Surrogate-model predictions

* cubic O$_{3}$Y$_{2}$, Mn–Cu defect pair (Mn$_\text{i}$–Cu$_\text{i}$): ML-estimated HSE association energy (Cu$_\text{i}$ (q = -1) + Mn$_\text{i}$ (q = -1) -> (Cu$_\text{i}$-Mn$_\text{i}$) (q = -2), energy cost of separating the pair) 0.29 eV
* rutile TiO2 [P42/mnm], Al on Ti's site next to Sc on Ti's site: ML-estimated HSE association energy (Al$_\text{Ti}$ (q = +1) + Sc$_\text{Ti}$ (q = -1) -> (Al$_\text{Ti}$-Sc$_\text{Ti}$) (q = 0), energy cost of separating the pair) 0.52 eV
* CuAu-I ordered In$_{0.5}$Ga$_{0.5}$As [P-4m2, No. 115], Sc–Sc defect pair (Sc$_\text{In}$–Sc$_\text{In}$), chemically ordered alloy: surrogate HSE association energy (neutral pair from neutral constituents, energy cost of separating the pair) -0.03 eV
* NiSi (nickel silicide) [Pnma, No. 62], diffusion of the Bi$_\text{Ni}$-v$_\text{Ni}$ complex, orthorhombic: ML-r²SCAN migration barrier 2.54 eV
* sapphire (Al$_{2}$O$_{3}$), Cl–P defect pair (Cl$_\text{i}$–P$_\text{Al}$): ML-HSE association energy (Fermi level at the valence band maximum, energy cost of separating the pair) -0.86 eV
* ZnS [F-43m], N migration by the vacancy mechanism, zinc-blende, on S's site, paired with a vacancy of S, charge 0: ML-predicted r²SCAN migration barrier 2.43 eV
* monoclinic Ga$_{2}$O$_{3}$, Cl–C defect pair (Cl$_\text{i}$–C$_\text{O}$): ML-HSE (remark: shallow levels aren't counted) E$_{CBM}$ - E(5+/3+) 2.78 eV
* GeO$_{2}$ [P3$_{1}$21, No. 152], C$_\text{i}$ diffusion, α-quartz, net charge +4: surrogate HSE migration barrier 1.33 eV
* wurtzite GaN, O–P defect pair (O$_\text{i}$–P$_\text{N}$): ML-predicted HSE (remark: shallow levels aren't counted) E(2+/0) - E$_{VBM}$ 0.98 eV
* rutile SnO2 [P42/mnm], Ta on Sn's site next to interstitial F: surrogate HSE association energy (Ta$_\text{Sn}$ (q = +1) + F$_\text{i}$ (q = -1) -> (Ta$_\text{Sn}$-F$_\text{i}$) (q = 0), energy cost of separating the pair) 0.77 eV
* m-O$_{2}$Zr, P–Mg defect pair (P$_\text{Zr}$–Mg$_\text{Zr}$): ML-HSE (remark: shallow levels aren't counted) E(+/-) - E$_{VBM}$ 1.39 eV
* C [Fd-3m], Ge on C's site next to Pt on C's site: ML-HSE association energy (Ge$_\text{C}$ (q = 0) + Pt$_\text{C}$ (q = +2) -> (Ge$_\text{C}$-Pt$_\text{C}$) (q = +2), energy cost of separating the pair) 0.29 eV
* AlAs (aluminum arsenide) [F-43m, No. 216], Co$_\text{i}$ diffusion, zinc-blende, doubly positive: ML-predicted r²SCAN migration barrier 0.66 eV
* monoclinic HfO2 [P21/c], In on Hf's site next to interstitial Fe: estimated HSE (remark: shallow levels aren't counted) E(3+/2+) - E$_{VBM}$ 1.05 eV
* MgO [Fm-3m], Sb migration by the interstitial mechanism, rock-salt, charge +3: ML-estimated HSE migration barrier 2.16 eV
* In$_{2}$O$_{3}$ (indium oxide) [Ia-3, No. 206], diffusion of the C$_\text{O}$-v$_\text{O}$ complex, bixbyite, net charge 0: ML-HSE migration barrier 1.92 eV